Estimates for ideal, clean interfaces

| crystal | method | work of separation [J m⁻²] |
|---|---|---|
| YPt₃(110) deposited on PdCoO₂(011̄5) | ML-r²SCAN+rVV10 | 2.61 |
| molybdenum phosphide (101̄1) deposited on dinickel silicide (001) | ML-r²SCAN+rVV10 | 3.66 |
| titanium diboride (101̄2) deposited on pentatitanium trisilicide (101̄0) | ML-r²SCAN+rVV10 | 4.13 |
| SrTl(111) deposited on V₃Sn(100) | ML-r²SCAN+rVV10 | 1.88 |